Surrogate-model predictions

Formula & Symmetry & Case & Functional & Remark & Result \\
\hline
alpha-Al2O3 & R-3c & Ca on Al's site next to interstitial Fe & ML-estimated hybrid DFT (HSE06) & - & binding energy (positive if they attract) (between neutral defects) 4.74 eV \\
monoclinic HfO2 & P21/c & Na on Hf's site next to Sr on Hf's site & ML-hybrid DFT (HSE06) & - & binding energy (positive if they attract) (Na_Hf(-3) + Sr_Hf(-2) → Na_Hf–Sr_Hf(-5)) -1.05 eV \\
3C-SiC & F-43m & boron substitutional on silicon neighboring a sulfur substitutional on silicon & ML-estimated hybrid DFT (HSE06) & - & binding energy (positive if they attract) (B_Si(-1) + S_Si(+1) → B_Si–S_Si(0)) 0.74 eV \\
monoclinic ZrO2 & - & barium substitutional on zirconium neighboring a sulfur substitutional on oxygen & ML-predicted hybrid DFT (HSE06) & - & binding energy (positive if they attract) (Ba_Zr(-2) + S_O(0) → Ba_Zr–S_O(-2)) 0.57 eV \\
alpha-quartz SiO2 & - & hafnium substitutional on silicon neighboring a sulfur substitutional on oxygen & ML-estimated hybrid DFT (HSE06) & - & binding energy (positive if they attract) (Hf_Si(0) + S_O(+2) → Hf_Si–S_O(+2)) 1.87 eV \\
hexagonal BN & - & oxygen substitutional on nitrogen neighboring a tin substitutional on boron & ML-predicted hybrid DFT (HSE06) & - & binding energy (positive if they attract) (O_N(+1) + Sn_B(-1) → O_N–Sn_B(0)) 3.28 eV \\
wurtzite AlN & - & barium substitutional on aluminum neighboring the oxygen interstitial & surrogate hybrid DFT (HSE06) & shallow levels aren't counted & transition level above valence band (+2/+1) 0.16 eV \\
beta-Ga2O3 & C2/m & molybdenum substitutional on gallium neighboring a zinc substitutional on gallium & ML-estimated hybrid DFT (HSE06) & - & binding energy (positive if they attract) (between neutral defects) 2.68 eV \\